Output of a DFT surrogate.

Calculations on Ca2In deposited on BP (001) with ML-r2SCAN yield an interface energy per unit area of -0.1 J/m².
With ML-r2SCAN, we obtain for VSb2 deposited on Ge (001) an interface energy per unit area of 0.8 J/m².
Calculations on Ca5Si3 on InGaAs2(110) with ML-r2SCAN yield an interface energy per unit area of -0.7 J/m².
With ML-r2SCAN, we obtain for LaPd3 deposited on GaN (000-1) an interface energy per unit area of 1.2 J/m².
Calculations on ZrMo2 deposited on Si (001) with ML-r2SCAN yield an interface energy per unit area of -0.1 J/m².
Calculations on ZrPt3 deposited on β-Ga2O3 (001) with ML-r2SCAN yield an interface energy per unit area of 0.9 J/m².
Calculations on FeGe on InGaP2(001) with ML-r2SCAN yield an interface energy per unit area of 1.3 J/m².
With ML-r2SCAN, we obtain for CaGe on ZnSe(001) an interface energy per unit area of -1.3 J/m².
Calculations on YRh2 deposited on AlGaN2 (0001) with ML-r2SCAN yield an interface energy per unit area of 0.9 J/m².
Calculations on RhSn2 deposited on BAs (110) with ML-r2SCAN yield an interface energy per unit area of 1.3 J/m².
With ML-r2SCAN, we obtain for TiAl deposited on α-Ga2O3 (11-20) an interface energy per unit area of -4.5 J/m².
Calculations on ScSi on F-terminated diamond(110) with ML-r2SCAN yield an interface energy per unit area of -4.6 J/m².
Calculations on ErZn12 deposited on N-terminated diamond (110) with ML-r2SCAN yield an interface energy per unit area of 5.0 J/m².
Calculations on NbRh deposited on 4H-SiC (000-1) with ML-r2SCAN yield an interface energy per unit area of 0.9 J/m².
Calculations on TiCu deposited on AlAs (110) with ML-r2SCAN yield an interface energy per unit area of 0.3 J/m².
With ML-r2SCAN, we obtain for VSb2 deposited on ZnTe (110) an interface energy per unit area of 0.8 J/m².
Calculations on Sc2Pt deposited on SiGe (110) with ML-r2SCAN yield an interface energy per unit area of -0.1 J/m².
With ML-r2SCAN, we obtain for Tm deposited on GaN (0001) an interface energy per unit area of -3.9 J/m².
With ML-r2SCAN, we obtain for Ni2B deposited on BAs (001) an interface energy per unit area of 1.4 J/m².
With ML-r2SCAN, we obtain for Co2P deposited on ZnS (001) an interface energy per unit area of 1.4 J/m².
With ML-r2SCAN, we obtain for MoNi4 on Si(001), with segregated Ca an interface energy per unit area of -0.6 J/m².
With ML-r2SCAN, we obtain for Hf2Au on O-terminated diamond(110) an interface energy per unit area of -4.4 J/m².
Calculations on W deposited on H-terminated diamond (111) with ML-r2SCAN yield an interface energy per unit area of 2.7 J/m².
With ML-r2SCAN, we obtain for Ir on BP(001) an interface energy per unit area of 1.2 J/m².